compound  method  remark  interfacial work of separation [J m⁻²]
I4/mcm CuAl2(101) on R-3m PtCoO2(0001), fit 4  ML-r²SCAN+rVV10  this method failed a lab check  6.21
MoSe2(0001) (P63/mmc)/Ca4Al6O13(100) (I-43m) interface  ML-r²SCAN+rVV10  this method failed a lab check  0.31